## BiBaF7 in Pa-3, no. 205
ML-r2SCAN meta-GGA results
hole mass: 15.1 mₑ

## InCs6Sb3 in P1, no. 1
ML-r2SCAN+rVV10 results
hole mass: 3.4 mₑ

## Sr5Ta4O15 in Pmma
ML-r2SCAN meta-GGA results
hole mass: 3.5 mₑ

## Zn4V2EuCsO11 in P2/m, no. 10
ML-r2SCAN meta-GGA results
hole mass: 6.9 mₑ

## Rb2InP3Se10 in P21/c, no. 14
ML-r2SCAN meta-GGA results
hole mass: 3.20 mₑ

## C2H4F8O6 in P-1, no. 2
ML-r2SCAN+rVV10 results
hole mass: 22.6 mₑ

## DyLiTe2 in R-3m, no. 166
ML-r2SCAN+rVV10 results
hole mass: 0.52 mₑ

## AuNaSe2 in P4/mbm, no. 127
ML-r2SCAN+rVV10 results
hole mass: 1.04 mₑ

## CsO3 in P21
ML-r2SCAN meta-GGA results
hole mass: 20.8 mₑ

## MoCaSr2N4 in Pmmn, no. 59
ML-r2SCAN meta-GGA results
hole mass: 1.66 mₑ

## Cd3Y2CeRb3Te9 in C2, no. 5
ML-r2SCAN+rVV10 results
hole mass: 11.3 mₑ

## NpYKS5 in Cmcm, no. 63
ML-r2SCAN+rVV10 results
hole mass: 1.86 mₑ